# ML estimates for possibly hypothetical materials (not calculations)

When a neutral Na vacancy in NaCo4Si2 (Pmm2) (Na-rich) is calculated with ML-r2SCAN, the formation energy is 0.89 eV.
We ran ML-r2SCAN on the neutral nitrogen vacancy in Ba1 Hf4 N6 (Cm) (N-rich) and found that its formation energy is 3.47 eV.